## Pt7Fe3(101) [C2/m]
ML-r²SCAN+rVV10 results
workfunction: 5.10 eV

## Ga4Al2Tm6Nd3(201) [Cmmm]
ML-r²SCAN results
workfunction: 3.47 eV